Properties predicted by machine learning for real and hypothetical materials:

When the Sr3MgGe2Se6S2(310) surface (space group C2/c, #15) is calculated with ML-r2SCAN, the ionization potential (IP) is 5.56 eV. When the (100) surface of K2Ca2(SO4)3 (space group P213) is calculated with ML-r2SCAN, the ionization potential (IP) is 6.36 eV.